Within ML-DFT (r2SCAN), a neutral missing vanadium atom in hexagonal Fe3VSc2 [P63/mmc] (V-rich) is found to have a unrelaxed formation energy of 2.4 eV.

Within ML-DFT (r2SCAN), a neutral missing antimony atom in rhombohedral CaSb3O6 [R-3] (Sb-rich) is found to have a unrelaxed formation energy of 4.6 eV.

A neutral missing barium atom in tetragonal BaGeO3 (barium germanate) [P4mm] (Ba-rich) was studied in ML-DFT (r2SCAN), where its unrelaxed formation energy equals 11 eV.

Within ML-DFT (r2SCAN), a neutral Cu vacancy in MoCu3 [I4/mmm] (Cu-rich) is found to have a unrelaxed formation energy of 1.3 eV.

A neutral Ru vacancy in TaPRuIr [Pmmm] (Ru-rich) was studied in ML-DFT (r2SCAN), where its unrelaxed formation energy equals 1.2 eV.

A neutral Cu vacancy in Al6Cu3Ag2Pd5Pt2 [P21/m] (Cu-rich) was studied in ML-DFT (r2SCAN), where its unrelaxed formation energy equals 0.7 eV.

Within ML-r2SCAN+rVV10, a neutral missing nitrogen atom in triclinic C16H12Ag2N8 [P-1] (N-rich) is found to have a unrelaxed formation energy of 4.9 eV.

Within ML-DFT (r2SCAN), a neutral missing nitrogen atom in hexagonal TaN (tantalum nitride) [P-6m2] (N-rich) is found to have a unrelaxed formation energy of 5.0 eV.

A neutral V vacancy in LaVO4 [I41/amd] (V-rich) was studied in ML-DFT (r2SCAN), where its unrelaxed formation energy equals 18 eV.

A neutral missing tellurium atom in hexagonal PdTe (palladium monotelluride) [P63/mmc] (Te-rich) was studied in ML-DFT (r2SCAN), where its unrelaxed formation energy equals 1.6 eV.

Within ML-DFT (r2SCAN), a neutral Ga vacancy in Ga3BAs4 [I-42m] (Ga-rich) is found to have a unrelaxed formation energy of 3.9 eV.

Within ML-DFT (r2SCAN), a neutral Au vacancy in Mg2Au2In [P4/mbm] (Au-rich) is found to have a unrelaxed formation energy of 1.2 eV.

Within ML-DFT (r2SCAN), a neutral Ca vacancy in Ca5Zn9 [R-3m] (Ca-rich) is found to have a unrelaxed formation energy of 1.9 eV.

Within ML-DFT (r2SCAN), a neutral missing niobium atom in monoclinic Nb2YLaO8 [C2] (Nb-rich) is found to have a unrelaxed formation energy of 19 eV.

Within ML-DFT (r2SCAN), a neutral Ga vacancy in Sr3Ga3SbTi2O14 [P321] (Ga-rich) is found to have a unrelaxed formation energy of 11 eV.

A neutral missing nitrogen atom in monoclinic Ni2Zr6N [C2/m] (N-rich) was studied in ML-DFT (r2SCAN), where its unrelaxed formation energy equals 4.5 eV.